crystal	space group	case	functional	ΔE for site exchange of a nearby atom pair [eV]
Gd1 La1 O4 Rb2	P-3m1, no. 164	Gd_La–La_Gd double antisite, charge: 0	ML-r2SCAN	0.02
O8 Ti3 Zn1	Iba2, no. 45	Ti_Zn–Zn_Ti double antisite, charge: 0	ML-r2SCAN+U	0.06
InSn4	Immm	In and Sn on each other's sites, charge: 0	ML-r2SCAN	0.03
LiCaP	Pm	P and Ca on each other's sites, charge: 0	ML-r2SCAN	6.17
Ag1 Au1 Na1	Pnma, no. 62	Au_Ag–Ag_Au double antisite, charge: 0	ML-r2SCAN	0.14
Fe2 La1 N1 Sn1	Pmmm, no. 47	Sn_Fe–Fe_Sn double antisite, charge: 0	ML-r2SCAN	2.27
As2 Cd2 Sr1	Pnma, no. 62	As_Cd–Cd_As double antisite, charge: 0	ML-r2SCAN	2.56
Ca3 Nb2 Se9 Zn1	P-3m1, no. 164	Nb_Zn–Zn_Nb double antisite, charge: 0	ML-r2SCAN	1.03
zinc tantalate	P42/mnm, no. 136	Zn_Ta–Ta_Zn double antisite, charge: 0	ML-r2SCAN	0.83
ordered Ga0.875In0.125Sb	F-43m, no. 216	In_Ga–Ga_In double antisite, charge: 0	ML-r2SCAN+rVV10	-0.08
Al9 Ga15 I3 In1 O45	P-421m, no. 113	Ga_Al–Al_Ga double antisite, charge: 0	ML-r2SCAN	-0.27
Fr1 In1 O8 Se2	P-3, no. 147	Se_Fr–Fr_Se double antisite, charge: 0	ML-r2SCAN	6.12